Surrogate-model predictions

{"compound": "bulk hexagonal BN", "system": "potassium in place of one boron atom next to scandium substituting for boron", "method": "estimated HSE06", "remark": "shallow levels aren't counted", "CBM-referenced depth of ε(0/-1) [eV]": 2.96}
{"compound": "sphalerite ZnSe", "system": "Cl on Se's site next to F on Se's site", "method": "surrogate HSE06", "remark": "shallow levels aren't counted", "distance of the +2/0 level below the conduction band [eV]": 0.53}
{"compound": "ZB InP", "system": "complex of a Ca atom occupying an In site and a vacant P site", "method": "ML-estimated HSE06", "remark": "shallow levels aren't counted", "+2/0 transition level relative to the CBM (downward) [eV]": 0.89}
{"compound": "zinc-blende GaAs", "system": "W occupying one Ga site and Se substituting for As side by side", "method": "ML-estimated HSE06", "remark": "shallow levels aren't counted", "charge transition level (+2/+1) below the conduction band minimum [eV]": 0.75}
{"compound": "silicon", "system": "complex of Al replacing a Si atom and Au replacing a Si atom", "method": "estimated HSE06", "remark": "shallow levels aren't counted", "E_C − ε(0/-1) [eV]": 0.53}
{"compound": "anatase (TiO2)", "system": "Y_Ti-Ni_i complex", "method": "surrogate HSE06", "remark": "shallow levels aren't counted", "+1/0 level below the conduction band minimum [eV]": 1.17}
{"compound": "HfZrO4", "space_group": "Pc", "system": "extra H atom between lattice sites adjacent to the Cu-on-Hf substitution, an ordered alloy", "method": "ML-HSE06", "remark": "shallow levels aren't counted", "0/-1 transition level relative to the CBM (downward) [eV]": 4.03}
{"compound": "4H-SiC", "space_group": "P63mc", "system": "vanadium (V, which isn't a vacancy) on C's site next to interstitial H", "method": "ML-predicted HSE06 hybrid DFT", "remark": "shallow levels aren't counted", "charge-state transition level (0/+2) under the CBM [eV]": 1.92}
{"compound": "β-Ga2O3", "system": "Mo occupying one Ga site paired with Fe on the Ga sublattice at nearest-neighbour distance", "method": "ML-estimated HSE06", "remark": "shallow levels aren't counted", "charge transition level (+3/+2) below the conduction band minimum [eV]": 2.94}
{"compound": "alpha-quartz GeO2", "system": "La on the Ge site paired with N replacing an O atom", "method": "ML-estimated HSE06", "remark": "shallow levels aren't counted", "0/-1 thermodynamic level below the CBM [eV]": 2.35}
{"compound": "alpha-Al2O3", "space_group": "R-3c", "system": "fluorine atom at an interstitial site beside lanthanum on the aluminum site", "method": "surrogate HSE06", "remark": "shallow levels aren't counted", "transition level below conduction band (0/-1) [eV]": 6.1}
{"compound": "monoclinic ZrO2", "system": "Ca in place of one Zr atom next to a Be atom at an interstitial site", "method": "ML-HSE06", "remark": "shallow levels aren't counted", "charge transition level (0/-2) below the conduction band minimum [eV]": 0.46}
{"compound": "diamond-cubic Ge", "space_group": "Fd-3m", "system": "nearest-neighbor pair of a Ni atom at an interstitial site and substitutional Ga on the Ge sublattice", "method": "ML-HSE06", "remark": "shallow levels aren't counted", "distance of the 0/-1 level below the conduction band [eV]": 0.47}
{"compound": "cubic CaF2", "system": "nearest-neighbor pair of a Ni_i interstitial and a Na_Ca substitution", "method": "estimated HSE06", "remark": "shallow levels aren't counted", "+1/0 thermodynamic level below the CBM [eV]": 5.42}
{"compound": "bixbyite Y2O3", "system": "complex of substitutional Ba on the Y sublattice and Sn in place of one Y atom", "method": "ML-predicted HSE06", "remark": "shallow levels aren't counted", "CBM-referenced depth of ε(+1/0) [eV]": 4.9}
{"compound": "hexagonal La2O3", "space_group": "P-3m1", "system": "Br at a site normally held by O next to Si on the O sublattice", "method": "ML-estimated HSE06", "remark": "shallow levels aren't counted", "transition level below conduction band (0/-1) [eV]": 1.7}
{"compound": "bixbyite Sc2O3", "system": "substitutional Mg on the Sc sublattice beside C substituting for O", "method": "ML-HSE06", "remark": "shallow levels aren't counted", "distance of the -2/-3 level below the conduction band [eV]": 1.76}
{"compound": "zinc-blende GaP", "system": "Si in place of one Ga atom next to Sr at a Ga site", "method": "ML-HSE06", "remark": "shallow levels aren't counted", "transition level below conduction band (+1/0) [eV]": 2.21}
{"compound": "wurtzite GaN", "system": "nearest-neighbor pair of interstitial Ga and F substituting for N", "method": "ML-estimated HSE06", "remark": "shallow levels aren't counted", "transition level below conduction band (0/-1) [eV]": 0.1}
{"compound": "HfSiO4", "space_group": "I41/amd", "system": "Fe_Si-Ti_Hf complex", "method": "ML-predicted HSE06", "remark": "shallow levels aren't counted", "depth of the 0/-1 level below the CBM [eV]": 5.54}
{"compound": "β-Si3N4", "system": "Na substituting for Si beside B at a Si site", "method": "estimated HSE06", "remark": "shallow levels aren't counted", "transition level below conduction band (-3/-4) [eV]": 2.15}
{"compound": "monoclinic HfO2", "system": "Zr on Hf's site next to interstitial Hf", "method": "surrogate HSE06", "remark": "shallow levels aren't counted", "depth of the +2/+1 level below the CBM [eV]": 1.26}